Estimates, from a fitted model

Columns: ML-estimated Debye temperature [K]; ML-estimated enthalpy of formation [eV/atom]; ML-estimated atomic volume Ω [Å³]; ML-estimated thermal conductivity k [W m⁻¹ K⁻¹]
tetragonal Nb₀.₉Ru₁.₁ [P4/mmm, no. 123] | 333 -0.20 15.61 15
PrSiIr₃ | 283 -0.78 16.63 12
SrAgGe₃ | 276 -0.32 21.6 30
MoIrGe | 336 -0.27 14.72 6.6
Mn₂Co | 437 -0.12 12.14 17
CaNi₁₀P₆ | 424 -0.64 12.37 10
monoclinic Ce₅Er₂ [C2/c, no. 15] | 135 -0.07 33.7 7.3
Ti₂Tl₂O₇ | 400 -2.1 11.88 1.9
Mn₂.₆₆Rh₅B₁.₉₈Si₀.₀₂ | 354 -0.42 12.22 14
Ti₂.₂Zr₂.₈Sn₃ | 315 -0.64 20.8 5.5
Zr5Al3Cu | 359 -0.46 19.42 12
BaPt₄Si₁₂ | 341 -0.45 16.78 12
Ca₀.₃Sr₀.₇Pt₃Si | 246 -0.9 17.92 16
CsGa₂Cu₃ | 207 -0.11 20.7 17
Zn₀.₉Cd₀.₁Cu | 297 -0.10 13.24 140
TaReGe | 303 -0.30 15.57 7.6
LiCeSb₂ | 222 -1.0 25.7 3.0
tetragonal BaSb₂Pd₂ [P4/mmm, no. 123] | 220 -0.8 24.2 22
LaNi₄Sb₁₂ | 271 -0.32 23.0 11
S₄Re₂Te₈ | 147 -0.13 26.8 1.3
TbV6Au6 | 281 -0.24 16.20 5.2
B₀.₄Zr₀.₆RuP | 402 -1.0 13.61 11
NdGd2Ga4Fe2 | 273 -0.55 19.56 6.0
Na0.99K0.01Li3Os4O12 | 482 -1.5 10.31 6.2
Ta₂AlSe | 276 -0.52 17.49 12
tetragonal HfRu₄P₂ [P4₂/mnm, no. 136] | 370 -0.72 13.99 10
Ba₀.₂₃Ce₀.₇₇ | 122 -0.02 41.7 6.9
LuSe₄Tb₈ | 219 -1.3 26.5 4.1
EuRu₂C₂ | 327 -0.24 14.11 13
rhombohedral Co₁.₈₃₆Ir₀.₀₁Rh₁.₂₂₄Pt₀.₀₁S₁.₉₇Pb₁.₉₅ [R3̄m, no. 166] | 222 -0.34 17.59 1.2
Cu₀.₀₄Ag₀.₉₆GaS₂ | 257 -0.64 21.2 1.2
BaNi₅P₃ | 374 -0.74 14.46 13